A fitted model's guesses for known or invented materials (not first-principles results).

[ML-r2SCAN+rVV10] TiSi₂ (111) (Fddd)/rhombohedral ZnPdF₆ (0001) junction (remark: this method failed a lab check): work of separation per unit area = 4.18 J m-2
[ML-r2SCAN+rVV10] cubic BaS (100)/orthorhombic Ba₂PdF₆ (100) junction (remark: this method failed a lab check): work of separation per unit area = 0.79 J m-2
[ML-r2SCAN+rVV10] Im-3m Ta(110) on P-3m1 ZrSe2(0001) (remark: this method failed a lab check): work of separation per unit area = 1.90 J m-2
[ML-r2SCAN+rVV10] trigonal BaMg₂P₂ (0001)/rhombohedral SrNiF₆ (10-10) junction (remark: this method failed a lab check): work of separation per unit area = 2.34 J m-2
[ML-r2SCAN+rVV10] P42/mnm GeO2(110) on P-3m1 Sm2O2Se(01-11), fit 2 (remark: this method failed a lab check): work of separation per unit area = 0.89 J m-2
[ML-r2SCAN+rVV10] fcc Pt (111)/tetragonal Ba₂ZnN₂ (110) junction (remark: this method failed a lab check): work of separation per unit area = 2.03 J m-2
[ML-r2SCAN+rVV10] orthorhombic V₂C (010)/tetragonal Sr₄As₂O (101) junction (remark: this method failed a lab check): work of separation per unit area = 1.83 J m-2
[ML-r2SCAN+rVV10] trigonal Sb₂Te (0001)/orthorhombic SrSn (001) junction, coincidence cell 3 (remark: this method failed a lab check): work of separation per unit area = 0.66 J m-2
[ML-r2SCAN+rVV10] cubic ZrRh₃ (100)/cubic RuGe (110) junction (remark: this method failed a lab check): work of separation per unit area = 4.41 J m-2
[ML-r2SCAN+rVV10] cubic CaF₂ (111)/rhombohedral La₄Ti₃O₁₂ (01-12) junction (remark: this method failed a lab check): work of separation per unit area = 0.97 J m-2
[ML-r2SCAN+rVV10] FeB-type ZrGe (001)/monoclinic As₂Te₃ (201) junction (remark: this method failed a lab check): work of separation per unit area = 1.11 J m-2
[ML-r2SCAN+rVV10] orthorhombic Si₂N₂O (110)/tetragonal WO₃ (001) junction (remark: this method failed a lab check): work of separation per unit area = 1.01 J m-2
[ML-r2SCAN+rVV10] trigonal Pr₂O₂Se (01-11)/cubic GaP (110) junction (remark: this method failed a lab check): work of separation per unit area = 0.64 J m-2
[ML-r2SCAN+rVV10] monoclinic Cu₂GeS₃ (010)/rhombohedral AlF₃ (11-20) junction (remark: this method failed a lab check): work of separation per unit area = 0.58 J m-2
[ML-r2SCAN+rVV10] orthorhombic CsS (101)/monoclinic Y₂Si₂O₇ (110) junction (remark: this method failed a lab check): work of separation per unit area = 0.53 J m-2
[ML-r2SCAN+rVV10] hexagonal Cr₂AlC (10-10)/orthorhombic MoO₃ (100) junction (remark: this method failed a lab check): work of separation per unit area = 1.17 J m-2